Approximate values: calculated results with some random noise added.

[approximate HSE06] The association energy (neutral defects, energy cost of separating the pair) for a defect pair of substitutional C on the O site and a H interstitial in baddeleyite-type HfO2 is about 4.3 eV.
Turning to a (11-23) GB in Ru (configuration 2) with the Ru atom at the expanded site removed, the approximate r²SCAN (VASP, on a learned potential's structure, coarse mesh) grain boundary segregation energy per defect amounts to -0.5 eV.
The value we adopt for the approximate HSE06 metastable (3+/2+) CTL below the CBM of a defect pair of substitutional Sn on the Zn site and substitutional Sn on the Zn site in wurtzite OZn (P63mc) is 0.99 eV.
If you need the (0/-) CTL above the VBM for a defect pair of substitutional N on the O site and an O vacancy in monoclinic O2Zr (P21/c), approximate HSE06 gives about 4.3 eV.
Entry for a defect pair of substitutional Cu on the Zn site and a H interstitial in B4 OZn: approximate HSE06 (+/0) CTL below the CBM = 1.0 eV.
Approximate HSE06 puts the association energy (Li_Ga^0 + Zn_Ga^- ⇌ (Li_Ga-Zn_Ga)^-, energy cost of separating the pair) for Li on Ga's site next to Zn on Ga's site in β-Ga2O3 (C2/m) at about 0.44 eV.
In this work, the association energy (Fermi energy at mid-gap, energy cost of separating the pair) for a defect pair of substitutional Al on the Y site and a H interstitial in C-type O3Y2 at the approximate HSE06 level is 0.51 eV.
The approximate HSE06 value of the metastable (-/2-) CTL below the CBM for a defect pair of substitutional Hf on the Si site and substitutional P on the Si site in β-N4Si3 is 0.67 eV.
Based on approximate HSE06, the metastable (3+/2+) CTL below the CBM for a defect pair of substitutional F on the O site and substitutional N on the O site in monoclinic HfO2 is estimated at about 3.98 eV.
The approximate r²SCAN (VASP, relaxed) functional places the E_seg relative to the bulk for the P dopant occupying Si site 2 in layer 3 of an amorphous Ti0.50(Si,Ge)0.50 contact to Si0.5Ge0.5 (1 Ge and 3 Si nearest neighbors, sample 4) at -0.45 eV.
For F on O's site next to interstitial O in hexagonal La2O3 (P-3m1) (remark: F_O–O_i(-1) has rearranged away from the named sites; the host may rearrange around F_O–O_i(-3)), the (-/3-) CTL below the CBM at the approximate HSE06 level of theory is 0.18 eV.
